Surrogate-model predictions (not simulated directly).

Within ML-r2SCAN, monoclinic LaPN₂ (space group C2/c) (T/K = 300) is found to have a lattice thermal conductivity along [001] of 5.3 W/mK.
BO (space group R-3m) (at 300 K) was studied in ML-r²SCAN+rVV10, where its lattice thermal conductivity along [001] equals 9.3 W/mK.
monoclinic Rb₆Ba₃ThZr₂O₁₂ (space group P2₁/c) (T/K = 300) was studied in ML-r2SCAN, where its lattice thermal conductivity along [001] equals 1.16 W/mK.
orthorhombic Mn₄CoPdPb₂O₁₂ (space group Pbam) (T/K = 300) was studied in ML-r²SCAN+U, where its lattice thermal conductivity along [001] equals 4.0 W/mK.